Estimates, from a fitted model

Columns: ML-estimated formation enthalpy [eV per atom]; ML-estimated fusion temperature [K]; ML-estimated bulk modulus B [GPa]
Cs₂MgF₄: -3.4, 978, 32.9
Nb0.6V1.4O5: -2.5, 1361, 68
BiH₃Br₆: -0.54, 393, 11.5
TiTe₆Ir₂Pt₃: -0.39, 1370, 68
Cl₃N: 0.09, 192, 6.8
K₂Ta₃Al₃SiO₁₅: -3.1, 1819, 112
NaEuH₃: -0.54, 920, 29.4
NdSeF: -3.2, 1877, 94
Er2CdO4: -3.2, 2144, 140
Mn₅S₈: -0.79, 1210, 60
FeMn₅: -0.04, 1404, 114
NaO6: -0.35, 364, 13.1
PtOs2: 0.07, 2586, 361
Ca3Bi: -0.68, 1530, 31.4
Mg₂Ag: -0.14, 865, 51
Be₃As₂ (beryllium arsenide): -0.28, 1766, 83
orthorhombic K₇Sn₂ [Cmmm]: -0.24, 783, 10.6
ZnH8Br2O4: -1.1, 516, 21.0
rhombohedral Fe₀.₅₉₀₇Al₁.₃₇₈₃P₀.₀₁₈₇O₃ [R3̄c]: -2.9, 1907, 217
Li₂Eu: -0.03, 631, 12.7
ordered K₀.₅Li₀.₅F: -3.1, 1028, 41.9
CaSn2: -0.51, 1069, 39.3
tetragonal Mg₂Sb [P4/nmm]: -0.37, 1171, 39.3
Sm₂Mn₆As₂O₂₇: -1.6, 869, 42.6
Er₄Al₄Si₇: -0.54, 1397, 92
Br2O4: 0.04, 354, 16.0
Ga₄Co₅Mo: -0.28, 1490, 193
Li₂AsPS₆: -0.65, 743, 23.0
V2PdO6: -1.9, 1160, 69
DyHo₆PO₁₃: -3.8, 2311, 158
AuSb₂Sr: -0.61, 1131, 50
Cr₄Lu₂FeO₁₀: -2.7, 2154, 187